# Learned estimates of DFT results (not calculations)

ML-r2SCAN+rVV10 with HSE06 band edges run on Re(10-10) on NaI(100) (remark: this method failed a lab check) finished: Schottky barrier height for electrons = 1.6 eV
ML-r2SCAN+rVV10 with HSE06 band edges run on LiPb(11-20) on t-HfO2(001) (remark: this method failed a lab check) finished: Schottky barrier height for electrons = 1.3 eV
ML-r2SCAN+rVV10 with HSE06 band edges run on Mg(10-11) on Bi4Ge3O12(110) (remark: this method failed a lab check) finished: Schottky barrier height for electrons = 1.3 eV
ML-r2SCAN+rVV10 with HSE06 band edges run on Nb4AlC3(0001) on Zr2N2S(0001) (remark: this method failed a lab check) finished: Schottky barrier height for electrons = -0.2 eV
ML-r2SCAN+rVV10 with HSE06 band edges run on YPd3(100) on AlN(10-10) (remark: this method failed a lab check) finished: Schottky barrier height for electrons = 3.1 eV
ML-r2SCAN+rVV10 with HSE06 band edges run on Pnma TiSi(110) on P4/nmm BaHCl(001) (remark: this method failed a lab check) finished: Schottky barrier height for electrons = 1.5 eV
ML-r2SCAN+rVV10 with HSE06 band edges run on Zr3Al3C5(0001) on RuGe(100) (remark: this method failed a lab check) finished: Schottky barrier height for electrons = 0.4 eV
ML-r2SCAN+rVV10 with HSE06 band edges run on LaBi(100) on K2PdCl6(111) (remark: this method failed a lab check) finished: Schottky barrier height for electrons = 0.3 eV
ML-r2SCAN+rVV10 with HSE06 band edges run on Ag(100) on PbZrO3(100) (remark: this method failed a lab check) finished: Schottky barrier height for electrons = 2.0 eV
ML-r2SCAN+rVV10 with HSE06 band edges run on HoTl(111) on MgGeO3(110) (remark: this method failed a lab check; 4f levels left out) finished: Schottky barrier height for electrons = 0.2 eV
ML-r2SCAN+rVV10 with HSE06 band edges run on Mo2N(001) on PdP2O6(210) (remark: this method failed a lab check) finished: Schottky barrier height for electrons = 2.5 eV
ML-r2SCAN+rVV10 with HSE06 band edges run on ZrB2(10-11) on La2SiO5(010) (remark: this method failed a lab check) finished: Schottky barrier height for electrons = 2.3 eV
ML-r2SCAN+rVV10 with HSE06 band edges run on Pm-3m NdCd(100) on P3121 GeO2(10-10) (remark: this method failed a lab check; 4f levels left out) finished: Schottky barrier height for electrons = 0.4 eV
ML-r2SCAN+rVV10 with HSE06 band edges run on Pm-3m RuAl(100) on F-43m ZnS(110) (remark: this method failed a lab check) finished: Schottky barrier height for electrons = 1.4 eV
ML-r2SCAN+rVV10 with HSE06 band edges run on P63/mmc Zn(0001) on P2/c GdTaO4(001) (remark: this method failed a lab check; 4f levels left out) finished: Schottky barrier height for electrons = 0.8 eV
ML-r2SCAN+rVV10 with HSE06 band edges run on P63/mmc Ti(0001) on I41/amd ScVO4(100) (remark: this method failed a lab check) finished: Schottky barrier height for electrons = 0.3 eV
ML-r2SCAN+rVV10 with HSE06 band edges run on YH2(111) on BaSnO3(100) (remark: this method failed a lab check) finished: Schottky barrier height for electrons = -0.8 eV
ML-r2SCAN+rVV10 with HSE06 band edges run on NdMg2(100) on BaZrO3(100) (remark: this method failed a lab check; 4f levels left out) finished: Schottky barrier height for electrons = 0.4 eV
ML-r2SCAN+rVV10 with HSE06 band edges run on Re(0001) on hexagonal GaN(10-10) (remark: this method failed a lab check) finished: Schottky barrier height for electrons = 1.1 eV
ML-r2SCAN+rVV10 with HSE06 band edges run on Mo(110) on AgGaTe2(110) (remark: this method failed a lab check) finished: Schottky barrier height for electrons = 0.2 eV
ML-r2SCAN+rVV10 with HSE06 band edges run on TiN(100) on BaCu4S3(010) (remark: this method failed a lab check) finished: Schottky barrier height for electrons = 0.0 eV
ML-r2SCAN+rVV10 with HSE06 band edges run on TiSb2(101) on Ta3N5(110) (remark: this method failed a lab check) finished: Schottky barrier height for electrons = 0.2 eV
ML-r2SCAN+rVV10 with HSE06 band edges run on Ag(111) on Cu2SnS3(010) (remark: this method failed a lab check) finished: Schottky barrier height for electrons = 0.0 eV
ML-r2SCAN+rVV10 with HSE06 band edges run on Co2FeAl(111) on MgBr2(0001) (remark: this method failed a lab check) finished: Schottky barrier height for electrons = 0.6 eV
ML-r2SCAN+rVV10 with HSE06 band edges run on YbSi2(11-20) on Al4C3(0001) (remark: this method failed a lab check) finished: Schottky barrier height for electrons = 0.9 eV
ML-r2SCAN+rVV10 with HSE06 band edges run on Pm-3m TiRe(100) on P21/c ZrO2(110) (remark: this method failed a lab check) finished: Schottky barrier height for electrons = 1.2 eV
ML-r2SCAN+rVV10 with HSE06 band edges run on CoPt(100) on Te(10-10) (remark: this method failed a lab check) finished: Schottky barrier height for electrons = 0.3 eV
ML-r2SCAN+rVV10 with HSE06 band edges run on Ti3Al(0001) on hexagonal CdSe(10-10) (remark: this method failed a lab check) finished: Schottky barrier height for electrons = -0.2 eV
ML-r2SCAN+rVV10 with HSE06 band edges run on Pbcn W2C(010) on F-43m BeSe(111)A (remark: this method failed a lab check) finished: Schottky barrier height for electrons = 1.5 eV
ML-r2SCAN+rVV10 with HSE06 band edges run on Fm-3m Fe3Si(100) on P-3m1 La2O2S(0001) (remark: this method failed a lab check) finished: Schottky barrier height for electrons = 1.1 eV
ML-r2SCAN+rVV10 with HSE06 band edges run on MoC(10-10) on AlInN2(010) [wurtzite (10-10)] (remark: this method failed a lab check) finished: Schottky barrier height for electrons = 0.3 eV
ML-r2SCAN+rVV10 with HSE06 band edges run on Fm-3m CoSi2(111) on P4mm BaTiO3(100) (remark: this method failed a lab check) finished: Schottky barrier height for electrons = 0.1 eV